{"formula": "GeTeS", "sg": "P-3m1, trigonal", "xc": "ML-r²SCAN+rVV10", "estimated band gap including spin-orbit coupling [eV]": 0.0}
{"formula": "VCu2AgTe4", "sg": "P-42m, tetragonal", "xc": "ML-r2SCAN", "zero-point vibrational energy (ZPVE) [meV/atom]": 26}
{"formula": "Zr2Ir3Ga2", "sg": "R-3m", "xc": "ML-r2SCAN", "position of the reflectivity dip [nm]": 464}
{"formula": "Na10Sc3Te4Au", "sg": "P-42m", "xc": "ML-PBEsol", "magnetic moment per atom [μ_B/atom]": 0.00}
{"formula": "Ir5WMg2B2", "sg": "P4/mbm, tetragonal", "xc": "ML-r2SCAN", "maximum Drude plasma frequency [eV]": 5.1}
{"formula": "Ga3RhY2", "sg": "Pca2_1, orthorhombic", "xc": "ML-r2SCAN", "imaginary dielectric function ε2(633 nm)": 19}
{"formula": "Ta2B17", "sg": "R-3m, rhombohedral", "xc": "ML-r2SCAN", "Pugh's ratio B/G": 1.23}
{"formula": "C9H10Br4O3", "sg": "P-1, triclinic", "xc": "ML-r²SCAN+rVV10", "estimated change in the smallest direct energy gap per unit volumetric strain [eV]": 0.7}
{"formula": "Mg4Se3S", "sg": "R3m", "case": "Li on Mg's site", "xc": "ML-r²SCAN+rVV10, against HSE06's band edges", "depth ΔE of the deepest defect level from the closer of Ec and Ev [eV]": 1.1}
{"formula": "Pt3RhCaSc", "sg": "Pmma, orthorhombic", "xc": "ML-r2SCAN", "interband imaginary permittivity ε″ at 1 eV": 42}
{"formula": "Ru3V2Ca4C12", "sg": "P4_222, tetragonal", "xc": "ML-r2SCAN", "imaginary dielectric function ε2(633 nm)": 14}
{"formula": "In3SnBa", "sg": "C2, monoclinic", "xc": "ML-r2SCAN", "unscreened free-carrier plasma energy ħω_p [eV]": 3.8}
{"formula": "ScNi2RuZn", "sg": "P4/mmm", "xc": "ML-r2SCAN", "interband imaginary permittivity ε″ at 1.25 eV": 35}
{"formula": "CoMnFr10S2O4", "sg": "R3m, rhombohedral", "xc": "ML-r2SCAN", "separation between the lowest conduction band and the next one of the same spin [eV]": 0.3}
{"formula": "MgZn(WO4)2", "sg": "P21/c", "xc": "ML-r²SCAN shifted to the HSE06 gap", "absorption threshold for vertical transitions at α = 10 μm⁻¹ [eV]": 5.1}
{"formula": "MoSi3", "sg": "P4_2/mnm, tetragonal", "xc": "ML-r2SCAN", "hyperbolic window width [eV]": 0.00}
{"formula": "NiSbF5", "sg": "P-1, triclinic", "xc": "ML-r²SCAN+U and HSE06", "linear birefringence": 0.09}
{"formula": "In4La3Si2", "sg": "C2/m, monoclinic", "xc": "ML-r2SCAN", "interband imaginary permittivity ε″ at 5 eV": 7.9}
{"formula": "amorphous Sn-Ga-Y-O (cation ratio Sn:Ga:Y = 73:15:12)", "xc": "ML-r²SCAN+rVV10", "remark": "a learned potential made the glass", "average bond distance [angstrom]": 2.08}
{"formula": "monoclinic TaSb2(20-1) grown on rhombohedral Sb2Te3(0001)", "xc": "ML-r²SCAN+rVV10", "dipole-induced potential shift at the interface [eV]": 0.3}
{"formula": "Nd2Zn3As", "sg": "R3m, rhombohedral", "xc": "ML-r2SCAN", "smallest principal plasma frequency [eV]": 2.6}
{"formula": "Sr3Ag7Ga2", "sg": "R-3m", "xc": "ML-r2SCAN", "DOS at EF with SOC [per eV per atom]": 0.47}
{"formula": "Pd6Ir3Ni5Sc3", "sg": "P6/mmm, hexagonal", "xc": "ML-r2SCAN", "interband imaginary permittivity ε″ at 0.75 eV": 71}
{"formula": "Au2GaPd3", "sg": "Cmmm, orthorhombic", "xc": "ML-r2SCAN", "average interband ε₂ between 800 and 2500 nm": 34}
{"formula": "Sn(HSeO3)2", "sg": "Cc", "xc": "ML-r²SCAN+SOC", "coefficient α of the linear-in-k spin splitting in the conduction band [eV Å]": 0.109}
{"formula": "tetragonal TaO2(100) grown on rutile RuO2(101)", "xc": "ML-r²SCAN+rVV10", "minimum atom–atom distance between film and substrate [angstrom]": 1.9}
{"formula": "BaV3Pd5PtRh3", "sg": "Cmcm", "xc": "ML-r2SCAN", "mean-field estimate of the ordering temperature [K]": 293}
{"formula": "Hf3Mn5", "sg": "Cmmm, orthorhombic", "xc": "ML-r2SCAN", "solar energy absorption of an opaque layer [%]": 44}
{"formula": "ScZrRuAg", "sg": "I-4m2", "xc": "ML-r2SCAN", "Pugh's ratio B/G": 3.0}
{"formula": "BiBa4SbO8", "sg": "Cmmm, orthorhombic", "xc": "ML-r2SCAN", "Eb (hole polaron) [meV]": 182}
{"formula": "MgNa4As2", "sg": "R-3m, rhombohedral", "xc": "ML-r²SCAN+rVV10", "hole mass parallel to the c-axis [m_0]": 2.5}
{"formula": "Ru2CuCa6O12", "sg": "R-3m, rhombohedral", "xc": "ML-r2SCAN", "F_vib including zero-point energy at 200 K [meV/atom]": 48}